Surrogate-model predictions

Within estimated HSE06, an extra, interstitial Fe atom beside a Fe_Hf substitution in monoclinic HfO2 (space group P21/c) (remark: shallow levels aren't counted) is found to have a transition level for +3/+2 relative to the VBM of 0.75 eV.